Estimates, from a fitted model

For each compound: ML-estimated fundamental gap [electron volts]; ML-estimated thermal conductivity [W/(m K)]
Ta$_{0.5}$Hf$_{0.03}$N$_{0.97}$O$_{1.5}$: 3.1, 2.8
AgH5C2O: 3.9, 1.2
Fe(ClO4)2: 3.0, 3.0
ScTlTe$_{0.6}$S$_{1.4}$: 1.1, 1.1
Sn$_{0.26}$Al$_{0.74}$O$_2$: 5.6, 10
RuS$_{1.6575}$O$_{0.2925}$: 1.3, 12
RbSrBr3: 6.3, 0.8
Ga4HgTeAs4: 0.75, 2.7
Y$_3$Er$_3$Te$_3$N$_4$: 1.6, 2.7
Ca$_{0.9}$Eu$_{0.1}$Se: 3.2, 3.6
SeCl$_2$: 2.7, 1.4
Rb1.4Cs0.6VAgS4: 1.8, 0.70
KSrGa5O9: 4.3, 3.0
MnZnGaSn2N5: 1.6, 11
Fe$_{0.2}$Bi$_{3.8}$Si$_3$O$_{12}$: 3.6, 2.5
S0.99PbN0.01: 0.44, 2.1